Estimates, from a fitted model

# ML-estimated bandgap [eV]; ML-estimated volume modulus [gigapascals]
Sr2CCl: 1.1 40.2
Cd0.2In2.208Y0.192Ag0.4Te4: 0.70 29.2
SrTiSi2O7: 4.4 108
yttrium indium selenide YIn3Se6: 1.3 44.7
In0.86Ga0.14As: 0.50 61
ZnAg2Ge0.6Sn0.4S4: 2.2 59
LiPSe2: 1.5 26.6
Sr0.5Ca1.5GeS4: 3.0 43.9
SiO0.04C0.96: 2.8 212
Ba5P8.46Sb0.54: 1.0 40.6
gadolinium thulium boride Gd0.7Tm0.3B66: 0.9 196
CaAg2GeS4: 1.9 48.1
BAs0.98P0.02: 1.8 145
LiGeGaSe4: 2.4 31.1
CsNd0.02Tb0.98CdSe3: 2.5 25.2
CuGa0.08In0.92Te2: 1.0 42.9
Y(CuS)3: 1.7 78
R-3m NaZn2.88Cd1.12P3: 1.4 54
HgP0.94As0.06Se3: 1.9 26.8
Ga1.32Fe0.68O3: 2.6 200
Ba5Ga6Si2NiO19: 4.3 101
Sr2HfS2Se2: 1.6 62
BaPdSeO6: 2.2 84
Cs2AgBi0.26Sb0.74Br6: 2.1 22.8